Crystal, Theory, Remark, ρ [g/cm^3]
glassy 80.4SnO₂-8.7In₂O₃-10.9ZnO (mol%), ML-r2SCAN+rVV10, a learned potential made the glass, 6.58